Machine-learning estimates, not calculations

wurtzite GaN (P63mc), Ca on Ga's site next to Ti on Ga's site; surrogate HSE06 hybrid DFT; E$_{b}$ (positive if bound) for $\mathrm{Ca_{Ga}}^{×}$ + $\mathrm{Ti_{Ga}}^{•}$ -> ($\mathrm{Ca_{Ga}}$-$\mathrm{Ti_{Ga}}$)$^{•}$: 0.37 eV